Machine-learning estimates, not calculations

compound	theory	remark	result
C(0001) (P6_3/mmc)/AgBr(100) (Fm-3m)	surrogate r2SCAN+rVV10	this method failed a lab check: work of separation	separation work 0.33 J m-2
Ni2Ge(100) (Pnma)/ThO2(111) (Fm-3m)	surrogate r2SCAN+rVV10	this method failed a lab check: work of separation	separation work 1.29 J m-2
CrB(111) (Cmcm)/CoSi2(111) (Fm-3m)	surrogate r2SCAN+rVV10	-	separation work 3.34 J m-2
KHoS2(10-14) (R-3m)/PbO(100) (Pbcm)	surrogate r2SCAN+rVV10	-	separation work 0.42 J m-2
ScPd3(100) (Pm-3m)/Tl(0001) (P6_3/mmc)	surrogate r2SCAN+rVV10	-	separation work 2.25 J m-2
I4/mcm Ta2Ni(101) on I-42d CuPN2(110)	surrogate r2SCAN+rVV10	this method failed a lab check: work of separation	separation work 4.47 J m-2
Pnma TiSi(110) on Pm-3m PdCu3(110)	surrogate r2SCAN+rVV10	-	separation work 3.68 J m-2
RuSi(110) (P2_13)/IrSb3(110) (Im-3)	surrogate r2SCAN+rVV10	-	separation work 2.34 J m-2
Hf3AlN(010) (Cmcm)/Pt2Si(112) (I4/mmm)	surrogate r2SCAN+rVV10	-	separation work 4.49 J m-2
CuZn(110) on SrHfO3(001) (orthorhombic perovskite structure)	surrogate r2SCAN+rVV10	this method failed a lab check: a work of adhesion's change between two substrates	ideal work of separation (W_sep) 1.06 J m-2
Ga2O3(0001) (R-3c)/HfO2(001) (P4_2/nmc)	surrogate r2SCAN+rVV10	-	separation work 1.33 J m-2
LaNi2(111) (Fd-3m)/W(110) (Im-3m)	surrogate r2SCAN+rVV10	-	separation work 3.2 J m-2
Pd(111) on rock salt-structured ZrN(001)	surrogate r2SCAN+rVV10	this method has passed no lab check, and failed one on pairs that react	ideal work of separation (W_sep) 3.63 J m-2
Nb3Ge(100) (Pm-3n)/Fe(100) (Im-3m)	surrogate r2SCAN+rVV10	-	separation work 3.71 J m-2
TiSi2(001) (Cmcm)/Sn(101) (I4_1/amd)	surrogate r2SCAN+rVV10	-	separation work 1.47 J m-2
Cu2GeTe3(101) (Imm2)/Ir3Si(001) (I4/mcm)	surrogate r2SCAN+rVV10	-	separation work 2.75 J m-2
Cu(111) on ZrO2(001) (tetragonal zirconia type)	surrogate r2SCAN+rVV10	this method failed a lab check: a work of adhesion's change between two substrates	ideal work of separation (W_sep) 0.86 J m-2
P4/nmm BaHI(001) on P21/m HfS3(001)	surrogate r2SCAN+rVV10	-	separation work 0.19 J m-2
Pd3Sn(111) (Pm-3m)/SrAg5(0001) (P6/mmm)	surrogate r2SCAN+rVV10	-	separation work 2.42 J m-2
AuSn(0001) (P6_3/mmc)/GdSb(100) (Fm-3m)	surrogate r2SCAN+rVV10	-	separation work 1.79 J m-2
I41md NbP(101) on Fm-3m Th(100)	surrogate r2SCAN+rVV10	-	separation work 3.39 J m-2
MgAu(110) (Pm-3m)/NdTe(100) (Fm-3m)	surrogate r2SCAN+rVV10	-	separation work 1.02 J m-2
MgO2H2(0001) (P-3m1)/GaAs(111)B (F-43m)	surrogate r2SCAN+rVV10	-	separation work 0.66 J m-2
Li(110) on BeO(11−20) (wurtzite structure)	surrogate r2SCAN+rVV10	this method failed a lab check: a work of adhesion's change between two substrates	ideal work of separation (W_sep) 0.76 J m-2